Surrogate-model predictions

We ran estimated HSE on Ba on Hf's site next to La on Hf's site in monoclinic HfO2 [P21/c] and found that its pair binding energy ((Ba_Hf-La_Hf)′ from Ba_Hf× + La_Hf′, positive = bound) is 0.5 eV.
When a complex of C on the Ga site and the vanadium interstitial in GaN is calculated with ML-HSE, the pair binding energy (EF = Ev + Eg/2, positive = bound) is 1.21 eV.
We ran ML-HSE on a complex of La on the Zr site and interstitial Zr in m-ZrO₂ and found that its pair binding energy ((La_Zr-Zrᵢ)× from La_Zr′ + Zrᵢ•, positive = bound) is 0.6 eV.
We ran ML-predicted HSE on a complex of Zn on the Al site and interstitial Al in theta-Al₂O₃ and found that its pair binding energy (n-type limit, EF = Ec, positive = bound) is 0.97 eV.